Approximate values from a learned model for known or invented materials

1. PtLiKCl<sub>6</sub> (P312, No. 149): ML-DFT-HSE06 predicted band gap 3.53 eV
2. YCu<sub>2</sub>Se<sub>3</sub> (C2/m, No. 12): ML-DFT-HSE06 predicted band gap 0.00 eV
3. YAsC (C2/m): ML-DFT-HSE06 predicted band gap 0.00 eV
4. Mg(NH3)2Br2 (Imma): ML-DFT-HSE06 predicted band gap 5.49 eV
5. NaSrBr3 (R3c): ML-DFT-HSE06 predicted band gap 5.72 eV
6. Ta<sub>3</sub>Th<sub>3</sub>Y<sub>2</sub>N<sub>11</sub> (Pm, No. 6): ML-DFT-HSE06 predicted band gap 1.25 eV
7. Rb<sub>4</sub>Sb<sub>3</sub>ScS<sub>8</sub> (R-3m, No. 166): ML-DFT-HSE06 predicted band gap 1.85 eV
8. TiSn6O8 (F-43m): ML-DFT-HSE06 predicted band gap 2.57 eV
9. Al<sub>7</sub>Ga<sub>7</sub>ZnGeAs<sub>16</sub> (C2, No. 5): ML-DFT-HSE06 predicted band gap 1.67 eV
10. EuF<sub>3</sub> (europium(III) fluoride) (P-1, No. 2): ML-HSE06+D3 predicted band gap 5.02 eV
11. ScLa<sub>3</sub>Se<sub>4</sub> (P1, No. 1): ML-DFT-HSE06 predicted band gap 0.00 eV
12. AgInC<sub>2</sub>O<sub>6</sub> (P6<sub>3</sub>/m, No. 176): ML-G0W0 with spin-orbit coupling predicted band gap 5.04 eV